A fitted model's guesses for known or invented materials (not simulated directly):

Within ML-DFT-r2SCAN, the Ga₄Co₄SnGe₃ (100) surface (space group No. 123) is found to have an E_surf of 1.14 J/m2.